ML estimates for real and hypothetical materials.

We ran ML-r2SCAN+rVV10 on a (111)-oriented surface of Rb₄KBi₄ (No. 12) and found that its surface energy per unit area is 0.26 J/m².

When a (110)-oriented surface of Ni₈Zn₆Te (No. 123) is calculated with ML-PBEsol, the surface energy per unit area is 1.40 J/m².

We ran ML-r2SCAN+rVV10 on Sr₂CuSi (No. 38) and found that its E_form is -0.29 eV atom⁻¹.

When TaCo₈O₄(PO₄)₃F₄ (No. 1) is calculated with ML-r2SCAN+U, the estimated VBM–CBM gap is 2.64 eV.

When Ta-site Ni in Li₂TaNbO₆ (No. 146) (at the chemical potential limit most favorable to the defect) is calculated with ML-r2SCAN with HSE06 band edges (remark: further charges may be stable), the midgap formation energy is 1.69 eV.

When Ag₂GeSeTe₂ (No. 159) is calculated with ML-HSE06, the estimated VBM–CBM gap is 0.00 eV.

We ran ML-r2SCAN+rVV10 on Bi (0001) on SrO (110) (remark: this method failed a lab check) and found that its W_sep is 0.73 J/m².

When Co(0001) on YVO4(110) (zircon structure) is calculated with ML-r2SCAN+rVV10 with HSE06 band edges, the Schottky barrier to the conduction band is 0.43 eV.

When non-crystalline Se₀.₈₄Ge₀.₀₉S₀.₀₇ is calculated with ML-r2SCAN+rVV10 (remark: a learned potential made the glass), the formation energy relative to the pure elements is 0.02 eV atom⁻¹.

We ran ML-r2SCAN with HSE06 band edges on O-site N in ZrO₂ (zirconium dioxide) (No. 14) (remark: further charges may be stable) and found that its (-/0) charge transition level above the VBM is 1.98 eV.

We ran ML-HSE06 with spin-orbit coupling on Nd₂BiO₂ (No. 67) (remark: 4f levels left out) and found that its estimated VBM–CBM gap is 0.00 eV.

We ran ML-r2SCAN on a (100)-oriented surface of Hf₂CuSi₄ (No. 63) and found that its work function φ is 4.45 eV.

We ran ML-r2SCAN+rVV10 on non-crystalline S₀.₆₇In₀.₂₄Ge₀.₀₉ (remark: a learned potential made the glass) and found that its density is 3.69 g cm⁻³.

We ran ML-r2SCAN on Ni3Au on amorphous SiO2 (remark: a learned potential made the glass) and found that its work per unit area to separate the interface without relaxation is 0.29 J/m².

When paired Ni-on-Ge and Ge-on-Ni antisites in CaFeNiGe₂ (No. 119) (charge: 0) is calculated with ML-r2SCAN, the energy required to interchange two atoms on nearby lattice sites is 1.50 eV.

When GeBiBO₄ (No. 33) is calculated with ML-r2SCAN, the ε(0) is 16.3.

We ran ML-r2SCAN+rVV10 with HSE06 band edges on a Bi interstitial in CuBiTe₂ (No. 122) (at the chemical potential limit most favorable to the defect) (remark: further charges may be stable) and found that its midgap formation energy is 1.64 eV.

When GaAg (I4/mcm) is calculated with ML-r2SCAN+rVV10, the estimated VBM–CBM gap is 0.00 eV.

When Pd₄Au₂Sr₃ (No. 12) is calculated with ML-r2SCAN, the E_form is -0.68 eV atom⁻¹.

When non-crystalline Si₀.₆₄La₀.₁₈B₀.₁₈O₁.₈₂ is calculated with ML-r2SCAN+rVV10 (remark: a learned potential made the glass), the density is 3.08 g cm⁻³.

When DyPS₄ (No. 142) (temperature: 300) is calculated with ML-r2SCAN, the directionally averaged lattice thermal conductivity κ_l at 300 K for a monoisotopic composition (Peierls–Boltzmann equation, r2SCAN) is 1.37 W m-1 K-1.

When NiAl (110) on Ti-terminated Ti₃SiC₂ (0001) is calculated with ML-r2SCAN+rVV10 (remark: this method failed a lab check), the W_sep is 4.15 J/m².

When Rb₂Co₆Te₅S₂ (No. 9) is calculated with ML-r2SCAN, the directionally averaged lattice thermal conductivity κ_l at 300 K for a monoisotopic composition (Peierls–Boltzmann equation, r2SCAN) is 0.64 W m-1 K-1.

When diffusion of interstitial F in SrNiF₄ (No. 36) (ion charge: -1, path: the easiest) is calculated with ML-HSE06 on a learned potential's paths, the migration energy ΔE_m is 0.11 eV.

We ran an ML model of the study of adsorption in HSE06+D4 (starting from r2SCAN's structures) on a (100)-oriented surface of Ni₃Te₄ (No. 227) and found that its HSE06+D4 adsorption energy of hydrogen is 0.13 eV.

We ran ML-r2SCAN on Co₇Zn (No. 187) and found that its ω_p is 5.90 eV.

When Hg0.1875Zn0.25Cd0.4375Mg0.125Te/CdS0.25Te0.75 on CdSe0.5Te0.5(110) is calculated with ML-HSE06 + spin-orbit coupling (remark: this method failed a lab check), the barrier height for electrons going from Hg₀.₁₈₇₅Zn₀.₂₅Cd₀.₄₃₇₅Mg₀.₁₂₅Te to CdS₀.₂₅Te₀.₇₅ is -0.28 eV.

When Re₃N₄ (No. 220) is calculated with ML-G0W0 with spin-orbit coupling, the estimated VBM–CBM gap is 0.17 eV.

When an amorphous SiO₂/HfO₂ stack with an oxide layer whose cations are 75% actinium and 25% europium is calculated with ML-r2SCAN (remark: a learned potential made the glass; this method failed a lab check; the HfO2 is largely crystalline), the threshold-voltage change (ΔV_TH) is -0.587 V.

We ran ML-r2SCAN on a (311)-oriented surface of Ba₂VMoO₆ (No. 225) and found that its surface energy per unit area is 1.28 J/m².

We ran ML-HSE06 + spin-orbit coupling on Al0.75Ga0.25As0.3125Sb0.6875/In0.6875Al0.3125As0.625P0.375 on InAs(110) (remark: this method failed a lab check) and found that its barrier height for holes going from Al₀.₇₅Ga₀.₂₅As₀.₃₁₂₅Sb₀.₆₈₇₅ to In₀.₆₈₇₅Al₀.₃₁₂₅As₀.₆₂₅P₀.₃₇₅ is 0.37 eV.

When Ca₂NiPtP₂ (No. 26) is calculated with ML-r2SCAN (remark: without LO-TO splitting), the highest Γ-point phonon frequency is 364 1/cm.